Estimates, from a fitted model

# ML-estimated elastic modulus [GPa]; ML-estimated highest phonon frequency [cm⁻¹]; ML-estimated Debye temperature θ_D [K]; ML-estimated volume per atom V₀ [Å³]
Mn2.15B1.96Si0.04Ir5 271 507 290 12.35
Ho1.82Yb0.18Si2O7 187 1076 490 12.80
Immm Co2InGe4 155 309 350 16.01
BiCoTi 159 246 320 18.01
RhLaSi 59 353 210 21.4
ErSi2 111 406 330 17.62
Ho3SrTe3H5 96 1002 270 18.70
Ta3O2 314 488 370 12.92
Imm2 Cu2Ga0.04Ge0.96Se3 56 284 240 21.7
Ti4Zn3Sb6Ru6 154 284 310 18.01
Al9Sc4Gd3C12 264 786 620 12.80
Zr1.67Sn2.33 149 230 300 22.5
Ge2V2O 143 475 390 13.98
Ti0.56Al0.44N 449 675 910 9.30
Co0.18Au0.82 103 176 180 15.93
Co3Mg6Ge3P2N8 167 765 530 12.93